crystal	symmetry	method	A^U
RuTmB2	Pnma, orthorhombic	ML-r2SCAN	0.186
GaWTi2	P4/mmm, tetragonal	ML-r2SCAN+rVV10	0.236
InSr2Ge2	P4/mbm, tetragonal	ML-r2SCAN	0.48
Ag5Ni2Mg5B6	P6_3/mmc, hexagonal	ML-r2SCAN	0.67
AuAlSrP2	P6_3mc, hexagonal	ML-r2SCAN	0.62
Ag5Cu4Fe6	C2/m, monoclinic	ML-r2SCAN	2.74
Zn3Dy2Ge3	C2/m, monoclinic	ML-r2SCAN	0.36
La28Ga11	Imm2	ML-r2SCAN	0.35
Ti4AsN2S	P-6m2	ML-r2SCAN	0.176
Ti2MgCON	P4/nmm, tetragonal	ML-r2SCAN	0.046
Mg2IrFe	P4/mmm, tetragonal	ML-r2SCAN	2.72
Y5H2Sn	I4, tetragonal	ML-r2SCAN	0.49